Surrogate-model predictions

Crystal; Theory; W_sep [J m⁻²]
hexagonal Be(10-10)/tetragonal Co2B(110) interface; ML-estimated r²SCAN+rVV10; 5.33
trigonal PtSe2(0001)/tetragonal VNi3(101) interface; ML-estimated r²SCAN+rVV10; 2.58